Estimates from a network trained on simulations for materials that may not exist (not simulated directly)

Task: estimate the ML-DFT-r2SCAN result for Mg3Ce2ZrP6 [C2/m].
Answer: average electron effective mass 4 mₑ

Task: estimate the ML model of a dielectric-dependent hybrid+SOC result for the PbSn0.5Ti0.5O3/SrSnO3 heterojunction, (001) orientation, at the in-plane lattice constant of LaScO3 (remark: this method failed a lab check).
Answer: Ev(first layer) - Ev(second layer) 1.4 eV